Predictions of a model fitted to DFT for possibly hypothetical materials

Task: estimate the ML-DD-RSH-CAM result for Te vacancy in CsNaTe (Pnma) (remark: further charges may be stable).
Answer: E(+1/0) - E_VBM 2.7 eV

Q: What does ML-r²SCAN+rVV10 give for Pnma Sb2Se3(101) on Fdd2 Sr3P4(010) (remark: this method failed a lab check)?
A: The work of interfacial separation is 0.7 J/m^2.

Q: What does ML-r²SCAN give for triclinic BaSr3Si11OsO16 (P1)?
A: The shear elastic modulus is 42 GPa.

Q: What does ML-r²SCAN give for the (4-3-11) surface of Sr3Zr2Sn4Rh6 (R-3)?
A: The workfunction is 3.3 eV.

Q: What does ML-r²SCAN+rVV10 give for P4/mmm CoPt(101) on Fm-3m Li2O(111), fit 2 (remark: this method failed a lab check)?
A: The work of interfacial separation is 0.7 J/m^2.

Task: estimate the ML-r²SCAN result for amorphous Y50Si21Sc17Al12 oxide (remark: a learned potential made the glass).
Answer: predicted energy gap including band tails 4.4 eV

Q: What does ML-r²SCAN with HSE06 band edges give for a nitrogen substitutional on oxygen in orthorhombic ordered Sn0.75Ge0.25O2 (Immm) (under the most favorable growth conditions for the defect) (remark: further charges may be stable)?
A: The formation energy ΔEf with the Fermi level at the center of the bandgap is 2.6 eV.

Task: estimate the ML-HSE06 result for an antimony-site vacancy in monoclinic MgGeSb2 (Pc) (remark: further charges may be stable).
Answer: acceptor ionization energy (0/-1) 0.3 eV

Q: What does ML-r²SCAN with HSE06's shift give for amorphous Si62Fe23Al9La6 oxide (remark: a learned potential made the glass; this method failed a lab check)?
A: The predicted band gap energy by the Tauc method is 4.9 eV.

Task: estimate the ML-r²SCAN+rVV10 with HSE06 band edges result for Sb(0001) on a Li2O(110) substrate.
Answer: ΦBn 4.5 eV

Q: What does ML-r²SCAN give for orthorhombic Cd3Po2 (Pmma)?
A: The bulk modulus B0 is 28 GPa.

Q: What does an ML model of a dielectric-dependent hybrid with spin–orbit coupling give for the junction between Ba0.5Sr0.5TiO3 and K0.5Ag0.5NbO3 on a (001) NdScO3 substrate (remark: this method failed a lab check)?
A: The conduction band offset (K0.5Ag0.5NbO3 relative to Ba0.5Sr0.5TiO3) is -0.5 eV.